Estimated by a model fitted to DFT

Crystal & System & Theory & Binding energy (positive if they attract) (Fermi level at the valence band's top) [eV] \\
\hline
4H-SiC & Cu_i-Mn_i & ML-estimated HSE06 & -0.59 \\